Output of a DFT surrogate for possibly hypothetical materials (not calculations)

amorphous Si61Ge39 oxynitride with 42% N was studied in ML-r2SCAN with HSE06's shift (remark: a learned potential made the glass; this method failed a lab check), where its estimated Tauc gap equals 4.24 eV.
Within ML-r2SCAN with HSE06's shift, amorphous Sn69Sb15Hf10W6 oxide (remark: a learned potential made the glass; this method failed a lab check) is found to have an estimated Tauc gap of 2.90 eV.